# Predictions of a model fitted to DFT for known or invented materials

With ML-HSE06, we obtain for the (001) surface of monoclinic YLaS<sub>3</sub> [C2/c, no. 15] (from the bulk band edges) an ionization potential of 5.72 eV.

With ML-r2SCAN, we obtain for the (21-34) surface of rhombohedral B<sub>6</sub>IrO<sub>12</sub> [R-3, no. 148] (from the bulk band edges) an ionization potential of 7.60 eV.

With ML-r²SCAN+rVV10, we obtain for the (0001) surface of TeS2 [R-3m] (from the bulk band edges) an ionization potential of 6.08 eV.

With ML-HSE06, we obtain for the (001) surface of monoclinic Cs<sub>2</sub>NaCo(CN)<sub>6</sub> [P2<sub>1</sub>/c, no. 14] (from the bulk band edges) an ionization potential of 8.10 eV.